Estimated by a model fitted to DFT

Formula & Method & Remark & Interfacial work of separation [J/m^2] \\
\hline
hexagonal C(0001) grown on hexagonal Mg(10$\bar{1}$1) & ML-predicted r2SCAN+rVV10 & - & 0.36 \\
I4/mmm In(101) on I4/mmm MoSi2(001) & ML-predicted r2SCAN+rVV10 & - & 1.54 \\
α-B$_6$O(01$\bar{1}$2) grown on tetragonal WO$_3$(001) & ML-predicted r2SCAN+rVV10 & - & 1.79 \\
Cu2ZnGeS4(103) grown on TcP3(100) & ML-predicted r2SCAN+rVV10 & - & 0.98 \\
Pnnm CrB4(100) on P63/mmc Ti(10-10) & ML-predicted r2SCAN+rVV10 & - & 6.97 \\
P63/mmc PtSb(10-11) on R-3m LiRhO2(0001) & ML-predicted r2SCAN+rVV10 & this method failed a lab check: work of separation & 0.86 \\
monoclinic MoO$_2$(010) grown on tetragonal BiOI(001) & ML-predicted r2SCAN+rVV10 & this method failed a lab check: work of separation & 0.17 \\
Pm-3m HoRh(110) on Pnma SrZnO2(001) & ML-predicted r2SCAN+rVV10 & this method failed a lab check: work of separation & 2.22 \\
cubic VN(100) grown on cubic LaMg$_2$(100) & ML-predicted r2SCAN+rVV10 & - & 1.63 \\
hexagonal MoS$_2$(0001) grown on trigonal SrMg$_2$Sb$_2$(0001) & ML-predicted r2SCAN+rVV10 & - & 0.4 \\
C-terminated W$_2$C(110) (ζ-Fe2N type)–Zr(0001) interface & ML-predicted r2SCAN+rVV10 & this method has passed no lab check, and failed one on pairs that react & 4.95 \\
fcc Pd(111) grown on orthorhombic SrZnO$_2$(001) & ML-predicted r2SCAN+rVV10 & this method failed a lab check: work of separation & 1.64 \\